Machine-learning estimates, not calculations

P42/mnm SnO2(100) on P213 ZrOS(110) was studied in ML-r2SCAN+rVV10, where its work of separation equals 0.9 J m-2. Within ML-r2SCAN+rVV10, orthorhombic CsPbBr3(010) with a Nb2AlC(0001) overlayer (remark: this method failed a lab check: work of separation) is found to have a work of separation of 2 J m-2. CaGeN2(001) with a HfTe3(001) overlayer was studied in ML-r2SCAN+rVV10 (remark: this method failed a lab check: work of separation), where its work of separation equals 0.5 J m-2. CdCl2(0001) with a HfMo2(111) overlayer was studied in ML-r2SCAN+rVV10 (remark: this method failed a lab check: work of separation), where its work of separation equals 1.2 J m-2. Ge4As2Te7(0001) with a CuAu(110) overlayer was studied in ML-r2SCAN+rVV10 (remark: this method failed a lab check: work of separation), where its work of separation equals 1.2 J m-2. Within ML-r2SCAN+rVV10, Ba3In2O6(001) with a Hg3S2Cl2(100) overlayer is found to have a work of separation of 0.8 J m-2. Within ML-r2SCAN+rVV10, In(001) with a NbGa3(101) overlayer is found to have a work of separation of 2 J m-2. Within ML-r2SCAN+rVV10, Fm-3m NiSi2(111) on P-3m1 SnSe2(0001) (remark: this method failed a lab check: work of separation) is found to have a work of separation of 0.9 J m-2.